According to ML-r²SCAN, RhO2 on CdTe(001) has an energy per unit interface area of -0.5 J/m^2.
At the ML-r²SCAN level, ScB2 on c-BN(110) shows an energy per unit interface area of 3.6 J/m^2.
At the ML-r²SCAN level, ZrRu on diamond(110) shows an energy per unit interface area of 3.6 J/m^2.
At the ML-r²SCAN level, MgB2 on SiGe(001) shows an energy per unit interface area of 0.9 J/m^2.
According to ML-r²SCAN, ZrCu5 on 3C-SiC(110) has an energy per unit interface area of 1.8 J/m^2.
At the ML-r²SCAN level, Ni3Sn4 on AlAs(001) shows an energy per unit interface area of 1.0 J/m^2.
At the ML-r²SCAN level, V3Pd on O-terminated diamond(110) shows an energy per unit interface area of -3.5 J/m^2.
At the ML-r²SCAN level, TiSi2 on Ga2AsP(001) shows an energy per unit interface area of 1.0 J/m^2.
At the ML-r²SCAN level, ScNi2 on AlGaN2(0001) shows an energy per unit interface area of 0.1 J/m^2.
According to ML-r²SCAN, TaPd2 on InP(100) has an energy per unit interface area of 0.4 J/m^2.
According to ML-r²SCAN, Mo3P on 4H-SiC(0001) has an energy per unit interface area of 2.0 J/m^2.
At the ML-r²SCAN level, NbRh on InP(100) shows an energy per unit interface area of 0.0 J/m^2.
According to ML-r²SCAN, CoSi on CdS(10-10) has an energy per unit interface area of 1.9 J/m^2.
According to ML-r²SCAN, VIr on InAlP2(001) has an energy per unit interface area of 0.8 J/m^2.
According to ML-r²SCAN, HfSi2 on Ga2AsSb(110) has an energy per unit interface area of 0.7 J/m^2.
According to ML-r²SCAN, YGa2 on GaAs(100) has an energy per unit interface area of 0.2 J/m^2.
According to ML-r²SCAN, YCu5 on CdS(0001) has an energy per unit interface area of -0.9 J/m^2.
At the ML-r²SCAN level, NbH2 on ZnO(000-1) shows an energy per unit interface area of -1.5 J/m^2.
According to ML-r²SCAN, YGe on ZnTe(001) has an energy per unit interface area of -0.3 J/m^2.
At the ML-r²SCAN level, LaRh3 on CdTe(001) shows an energy per unit interface area of -0.3 J/m^2.
According to ML-r²SCAN, Ti2Pd on CdS(000-1) has an energy per unit interface area of -0.7 J/m^2.
At the ML-r²SCAN level, PdCoO2 on diamond(100) shows an energy per unit interface area of 2.4 J/m^2.
According to ML-r²SCAN, TiRe on β-Ga2O3(-201) has an energy per unit interface area of -1.1 J/m^2.
At the ML-r²SCAN level, Ni3B on 3C-SiC(110) shows an energy per unit interface area of 1.9 J/m^2.